Neural-network predictions for real and hypothetical materials (not first-principles results)

Compound	Symmetry	System	Functional	Remark	Result
orthorhombic Bi₂WO₆	Pca2₁, no. 29	point defect Ta(W)	ML-r²SCAN with HSE06 band edges	further charges may be stable	(0/-) defect level above the top of the valence band 0.63 eV
amorphous Ga₆Si₈As₄₀Te₄₆	-	-	ML-DFT-HSE06	a learned potential made the glass	estimated Eg (without band tails) 1.48 eV
Ni₃Au (031)	Pmmm, no. 47	-	ML-DFT-r2SCAN	-	electron work function 4.79 eV
trigonal GeO₂(101̄0) deposited on orthorhombic ZnSiN₂(100)	-	-	ML-r²SCAN+rVV10	this method failed a lab check	ideal work of separation 3.53 J/m²